Estimates from a network trained on simulations for possibly hypothetical materials (not first-principles results)

Formula  Symmetry  System  Method  Result
Cs4CdAl12Sb6P4  P-1, No. 2  temperature: 300  ML-r2SCAN meta-GGA  r2SCAN-BTE orientationally averaged lattice thermal conductivity at room temperature in the isotopically pure limit 2.02 W m-1 K-1
ZrHfSe3S  Cmc2_1, No. 36  temp. 300 K  ML-r2SCAN+rVV10  isotopically pure κph 6.9 W m-1 K-1
Ga7Se10  C2, No. 5  temp. 300 K  ML-r2SCAN+rVV10  isotopically pure κph 3.4 W m-1 K-1
Ta2FeNiSn2  I-42d  at 300 K  ML-r2SCAN meta-GGA  isotopically pure κph 15.4 W m-1 K-1
CuMg2GaS4  I-4  at 300 K  ML-r2SCAN meta-GGA  isotopically pure κph 7.9 W m-1 K-1
LaCuTe2  P21/c  temperature: 300  ML-r2SCAN meta-GGA  r2SCAN-BTE orientationally averaged lattice thermal conductivity at room temperature in the isotopically pure limit 1.10 W m-1 K-1
Gd6TaNbS6O8  Pmc2_1, No. 26  temp. 300 K  ML-r2SCAN meta-GGA  isotopically pure κph 2.90 W m-1 K-1
Hg2ZrO4  P4_322, No. 95  -  ML-r2SCAN meta-GGA  r2SCAN-BTE orientationally averaged lattice thermal conductivity at room temperature in the isotopically pure limit 2.01 W m-1 K-1
K2SrP2O7  P-1, No. 2  temp. 300 K  ML-r2SCAN meta-GGA  isotopically pure κph 0.93 W m-1 K-1
ThAu2P2  P-3m1  at 300 K  ML-r2SCAN meta-GGA  isotopically pure κph 2.53 W m-1 K-1
SrSbF5  Pbcm, No. 57  temp. 300 K  ML-r2SCAN meta-GGA  isotopically pure κph 1.18 W m-1 K-1
CaZn2C3O9  R-3c, No. 167  temp. 300 K  ML-r2SCAN meta-GGA  isotopically pure κph 2.65 W m-1 K-1